Estimated by a model fitted to DFT

[estimated HSE06] C [Fd-3m], vacancy-assisted Cl on C sites (with V_C) in the +1 charge state, diamond-cubic: diffusion barrier = 7.08 eV
[estimated HSE06] YOF, Sr_Y–V_Y complex with charge -4, rhombohedral: diffusion barrier = 2.9 eV
[ML-estimated r2SCAN] In2O3 [Ia-3], N in interstitial configuration, q = -3, bixbyite: migration energy = 2.02 eV
[surrogate r2SCAN] Y2O3 [Ia-3], aluminum migration by the interstitial mechanism, bixbyite, charge -1: kinetic barrier to long-range diffusion = 1.31 eV
[ML-HSE06] AlAs [F-43m], -1 state of Ga on interstitial sites, zinc-blende: migration barrier = 1.15 eV
[estimated r2SCAN] zinc-blende InP, mobile interstitial Ru carrying total charge +2: migration barrier = 1.38 eV
[ML-predicted r2SCAN] GeO2 [P42/mnm], interstitial aluminum diffusion, rutile, charge +1: activation energy for migration = 1.28 eV
[surrogate r2SCAN] SiO2 [P3221], Cu migration by the interstitial mechanism, α-quartz, charge +2: migration barrier = 0.12 eV